## Cu$_3$Pa$_7$O$_{19}$ (space group C2)
ML-r2SCAN+U results
minimum lattice thermal conductivity: 0.97 W/(m K)

## La10Bi5Te3As2 (space group P2/c)
ML-r2SCAN+rVV10 results
remark: probably metallic, and in good metals electrons carry most of the heat
minimum lattice thermal conductivity: 0.419 W/(m K)

## Ca$_2$Pt$_9$Pd (space group P4/mmm)
ML-r2SCAN meta-GGA results
remark: probably metallic, and in good metals electrons carry most of the heat
minimum lattice thermal conductivity: 0.691 W/(m K)

## Nb$_2$W$_5$ (space group R$\bar{3}$m)
ML-r2SCAN meta-GGA results
remark: probably metallic, and in good metals electrons carry most of the heat
minimum lattice thermal conductivity: 0.92 W/(m K)